# Estimates from a network trained on simulations

Q: What does an ML model of a learned potential give for amorphous Si40La38Sc22 oxide?
A: The mass density ρm is 4.41 g cm⁻³.

Q: What does ML-DFT-r2SCAN give for the (001) face of Ba₂WO₄ (I4/mmm)?
A: The vacuum work function is 1.65 eV.

Task: estimate the ML-DFT-r2SCAN result for amorphous Ni₇₅Al₁₃N₁₂ (remark: a learned potential made the glass; the modulus is about 15% above a fully relaxed glass's).
Answer: elastic modulus 124 GPa

Q: What does ML-DFT-r2SCAN give for BiZnF₅ (C2/c)?
A: The mh* is 1.66 m_0.

Q: What does ML-DFT-r2SCAN give for ordered Hf₀.₅Ti₀.₅O₂ (P2₁/c)?
A: The mh* is 1.96 m_0.

Task: estimate the ML-DFT-r2SCAN result for amorphous S57Sc25Y18 oxynitride with 22% N (remark: a learned potential made the glass).
Answer: ΔE_form -2.45 eV/atom

Task: estimate the ML model of the study of a defect (r2SCAN, against HSE06's band edges) result for a substitutional Mn impurity at the Ga site in Ga₂SiS (I4̄2d) (remark: further charges may be stable).
Answer: defect formation energy E_f (EF at midgap, most favorable chemical potentials) 1.19 eV

Q: What does ML-r2SCAN+rVV10 with HSE06 band edges give for Ni(111)/ZrS₃ monolayer (remark: this method failed a lab check)?
A: The Schottky barrier height for electrons is 0.25 eV.